Compound; Symmetry; Functional; Remark; Result
Y35As29Rh2O13; Pm; ML-r2SCAN; -; plasma frequency 1.07 eV
Si0.59Ge0.31Mg0.1O1.9 glass; -; ML-r2SCAN; a learned potential made the glass; static dielectric constant 4.99
N0.47Si0.43C0.07H0.03 glass (2.424 g/cc); -; ML-r²SCAN+rVV10; a learned potential made the glass; Young's modulus 182 GPa
MgHgTeSe; Pmm2; ML-r2SCAN; -; static dielectric constant 13.1